Surrogate-model predictions for possibly hypothetical materials (not first-principles results)

Ga1 Ge1 O3 (P-31m), Ge-site Sb (Sb_Ge) by ML-r2SCAN, against HSE06's band edges => defect's deepest level, from the nearer band edge 0.91 eV